Estimates, from a fitted model

# ML-estimated enthalpy of formation ΔH_f [eV per atom]; ML-estimated volume per atom [Å³]; ML-estimated thermal conductivity [W/(m K)]
C3GaMo4V2 -0.30 12.0 15.3
Li8EuS6 -1.60 17.1 3.13
Co17Eu2 -0.04 13.2 22.4
Mg2Fe 0.03 18.0 18.9
BCl4Cs -1.64 30 0.78
Ag9Mo2P7 -0.08 17.2 10.4
F2H8MgO4 -1.59 8.1 2.50
ClO4Yb3 -3.53 15.1 4.02
YBrO -3.31 20 3.88
Ba2YZn3O7 -2.63 14.8 2.03
InO2 -1.53 12.0 13.0
Ca3Ga2H12O12 (Ia-3d, #230) -1.77 9.0 2.03
GdSi5 (P6/mmm, #191) -0.22 19.0 12.5
Ti3Mo -0.07 16.7 13.6
GeRb3Te3 (C2/c, #15) -0.95 40 0.61
Er11Pt3Rh3 -0.90 23 3.34
Br4In2Ni4O9Se2 -1.15 16.8 1.89
K2CaI4 -1.76 43 0.88
YGe3 -0.53 19.8 19.8
Ba4GeO9Te -2.58 16.3 1.24
H2O3Ti -2.13 9.1 2.97
FeSb -0.08 17.7 5.6
La2Mo4O15 -2.51 15.4 1.89
Ag2HgC2N2O3 -0.35 14.9 1.03
F6Na2Co -2.36 12.6 2.17
As3Cu11 -0.02 13.3 16.0
H3NaO5Se -1.17 11.6 1.31
BrLu3Se4 -2.01 27 1.83
TmBrS (R-3m) -2.30 28 2.93
Ca3S7Sn2 -1.46 25 1.69
Ag2Se4W (Fd-3m, #227) -0.25 26 1.01
BEuP2 -0.83 19.0 7.3